Surrogate-model predictions

Crystal; Theory; Work of separation [J/m²]
Pt(111)/HfN(100); ML-estimated r2SCAN+rVV10; 4.3